Surrogate-model predictions

When Co2Al9(101) [P21/c] on top of HgCdO2(100) [C2/m] is calculated with ML-estimated r²SCAN+rVV10 (remark: this method failed a lab check: work of separation), the separation work is 2.5 J m⁻².

We ran ML-estimated r²SCAN+rVV10 on the Mo(110)/cubic perovskite-structured KTaO3(110) interface (remark: this method failed a lab check: a work of adhesion's change between two substrates) and found that its ideal work of separation (W_sep) is 1.6 J m⁻².

When I-42d CuAlS2(110) on P2/c InTaO4(110) is calculated with ML-estimated r²SCAN+rVV10, the separation work is 1.5 J m⁻².

We ran ML-estimated r²SCAN+rVV10 on Al(111) on O-ended PtCoO2(0001) (delafossite structure) (remark: this method has passed no lab check, and failed one on pairs that react) and found that its ideal work of separation (W_sep) is 4.6 J m⁻².

We ran ML-estimated r²SCAN+rVV10 on ZrAl3(101) [I4/mmm] on top of BaTiO3(210) [P4mm] (remark: this method failed a lab check: work of separation) and found that its separation work is 1.9 J m⁻².

When YB2(10-11) [P6/mmm] on top of W(110) [Pm-3n] is calculated with ML-estimated r²SCAN+rVV10, the separation work is 3.5 J m⁻².

When P-3m1 ZrTe2(0001) on P63/mmc ScTe(10-10) is calculated with ML-estimated r²SCAN+rVV10, the separation work is 0.3 J m⁻².

We ran ML-estimated r²SCAN+rVV10 on YZn(111) [Pm-3m] on top of AlSb(100) [F-43m] (remark: this method failed a lab check: work of separation) and found that its separation work is 2.4 J m⁻².